Machine-learning estimates, not calculations

silver(001)/Sr-ended strontium zirconate (010) (orthorhombic perovskite type) stack / ML-estimated r2SCAN+rVV10 (remark: this method failed a lab check: a work of adhesion's change between two substrates) / ideal work of separation (W_sep) 0.8 J/m²
fcc platinum(110)/C40 tantalum digermanide (10-10) interface / ML-estimated r2SCAN+rVV10 / separation work 4.52 J/m²
trigonal strontium metaantimonate (11-20)/orthorhombic SrCaSn(100) interface / ML-estimated r2SCAN+rVV10 / separation work 2.08 J/m²
Fm-3m Ac(111) on P6/mmm AlB2(10-12) / ML-estimated r2SCAN+rVV10 / separation work 2.64 J/m²
hexagonal hafnium(10-10)/rhombohedral diyttrium carbide (10-14) interface / ML-estimated r2SCAN+rVV10 / separation work 2.33 J/m²
titanium aluminide (101)/sodium oxide (111) (antifluorite type) stack / ML-estimated r2SCAN+rVV10 (remark: this method failed a lab check: a work of adhesion's change between two substrates) / ideal work of separation (W_sep) 0.5 J/m²
tetragonal barium peroxide (110)/orthorhombic zinc silicon nitride (010) interface / ML-estimated r2SCAN+rVV10 / separation work 0.81 J/m²
Pnnm Pd2B(110) on Pmn21 WTe2(001) / ML-estimated r2SCAN+rVV10 / separation work 0.96 J/m²